Estimates for ideal, clean interfaces

crystal; method; remark; result
FeAs2(010) deposited on KMgH3(110); estimated r2SCAN+rVV10; -; interface separation energy 1 J m⁻²
Sr(111) on Ta2O5(100) (B-type pentoxide structure); estimated r2SCAN+rVV10; this method failed a lab check: a work of adhesion's change between two substrates; work of interfacial separation per unit area 1.3 J m⁻²